Machine-learning estimates, not calculations

Formula; Method; Remark; Result
R-3m RbLuS2(10-14) on P63/mmc WSe2(0001); ML-estimated r²SCAN+rVV10; -; work of separation (WoS) 0.34 J m⁻²
film of pyrochlore Bi2Ir2O7(100) on δ-Ni2Si(100); ML-estimated r²SCAN+rVV10; -; work of separation (WoS) 2.26 J m⁻²
film of C15 ScNi2(111) on rhombohedral Bi2Te3(0001); ML-estimated r²SCAN+rVV10; this method failed a lab check: work of separation; work of separation (WoS) 1.94 J m⁻²
film of cubic YIr2(111) on cubic CoGa(111); ML-estimated r²SCAN+rVV10; -; work of separation (WoS) 3.58 J m⁻²
Fm-3m Ca(110) on Fm-3m Fe3Si(110); ML-estimated r²SCAN+rVV10; -; work of separation (WoS) 1.92 J m⁻²
film of cubic ThN(111) on cubic K2PdCl6(110); ML-estimated r²SCAN+rVV10; this method failed a lab check: work of separation; work of separation (WoS) 2.85 J m⁻²
film of monoclinic HfS3(001) on antiperovskite K3OI(110); ML-estimated r²SCAN+rVV10; -; work of separation (WoS) 0.34 J m⁻²
film of hexagonal LaZn5(0001) on SnSe(100) [Pnma]; ML-estimated r²SCAN+rVV10; this method failed a lab check: work of separation; work of separation (WoS) 1.01 J m⁻²
film of cubic TiN(100) on hexagonal YGa2(11-20); ML-estimated r²SCAN+rVV10; -; work of separation (WoS) 1.38 J m⁻²
film of cubic NbC(100) on tetragonal AgAlS2(103); ML-estimated r²SCAN+rVV10; this method failed a lab check: work of separation; work of separation (WoS) 0.97 J m⁻²
film of tetragonal CuAl2(110) on cubic HfRu(110); ML-estimated r²SCAN+rVV10; -; work of separation (WoS) 3.36 J m⁻²
film of body-centered tetragonal In(101) on tetragonal MoSi2(110); ML-estimated r²SCAN+rVV10; -; work of separation (WoS) 1.72 J m⁻²
film of hexagonal Nb2AlC(0001) on cubic AuZn(110); ML-estimated r²SCAN+rVV10; -; work of separation (WoS) 3.97 J m⁻²
film of cubic TlBr(110) on orthorhombic SrZrO3(010); ML-estimated r²SCAN+rVV10; -; work of separation (WoS) 0.75 J m⁻²
film of hexagonal Ru(10-10) on bcc Ta(100); ML-estimated r²SCAN+rVV10; -; work of separation (WoS) 5.43 J m⁻²
film of fcc Rh(111) on hexagonal Cd(10-10); ML-estimated r²SCAN+rVV10; -; work of separation (WoS) 2.94 J m⁻²
film of C15 YNi2(110) on rhombohedral BaSnF6(01-12); ML-estimated r²SCAN+rVV10; this method failed a lab check: work of separation; work of separation (WoS) 3.1 J m⁻²
film of orthorhombic Ag2BaSnS4(010) on rhombohedral NaErS2(0001); ML-estimated r²SCAN+rVV10; -; work of separation (WoS) 0.32 J m⁻²
P63/mmc Tl(10-10) on Pnma GeS(100); ML-estimated r²SCAN+rVV10; this method failed a lab check: work of separation; work of separation (WoS) 0.48 J m⁻²
film of orthorhombic SiS2(010) on tetragonal Ca2ZnN2(001); ML-estimated r²SCAN+rVV10; -; work of separation (WoS) 0.29 J m⁻²
P63/mmc C(0001) on Pnma AlO2H(100); ML-estimated r²SCAN+rVV10; this method failed a lab check: work of separation; work of separation (WoS) 0.25 J m⁻²
film of ε-Cu15Si4(100) on marcasite-type OsSb2(101); ML-estimated r²SCAN+rVV10; this method failed a lab check: work of separation; work of separation (WoS) 2.3 J m⁻²
film of β-Mo2N(101) on monoclinic Sc2Si2O7(010); ML-estimated r²SCAN+rVV10; this method failed a lab check: work of separation; work of separation (WoS) 1.85 J m⁻²
film of β-PbF2(111) on cubic MnS(100); ML-estimated r²SCAN+rVV10; -; work of separation (WoS) 0.85 J m⁻²
film of cubic ZnSe(100) on cubic KMnF3(100); ML-estimated r²SCAN+rVV10; -; work of separation (WoS) 0.86 J m⁻²
film of B2 YAg(110) on tetragonal Sn(110); ML-estimated r²SCAN+rVV10; -; work of separation (WoS) 2.03 J m⁻²
film of cubic RhSi(111) on bcc Li(110); ML-estimated r²SCAN+rVV10; -; work of separation (WoS) 2.63 J m⁻²
film of hexagonal Ti2AlC(0001) on cubic LuS(100); ML-estimated r²SCAN+rVV10; -; work of separation (WoS) 2.41 J m⁻²
CoAl(110)–NbN(110) (rock salt type) interface; ML-estimated r²SCAN+rVV10; this method has passed no lab check, and failed one on pairs that react; interfacial cleavage energy 3.35 J m⁻²
P3121 IrGe4(10-10) on C2/c BiVO4(11-1); ML-estimated r²SCAN+rVV10; this method failed a lab check: work of separation; work of separation (WoS) 0.88 J m⁻²
film of hexagonal Be(0001) on rhombohedral Sr3P2O8(0001); ML-estimated r²SCAN+rVV10; this method failed a lab check: work of separation; work of separation (WoS) 0.4 J m⁻²
Pnma Pt3Ge2(100) on P21/m HfSe3(001); ML-estimated r²SCAN+rVV10; this method failed a lab check: work of separation; work of separation (WoS) 1.34 J m⁻²